Estimates, from a fitted model

# ML-estimated melting point [K]
Fe₁₀Ge₃O₁₆ = 1700
GdAl = 1500
EuCu [P63/mmc] = 900
K₆GaCu₃SbCl₁₈ = 590
Sc3Al5O12 = 2200
Cs2Au7 = 1100
Hf₀.₀₃₄₈V₀.₁₉₇₂Ti₄.₉₄₄Si₂.₈₂₄ [P6₃/mcm] = 2300
ScAu1.95Ir0.05 = 1800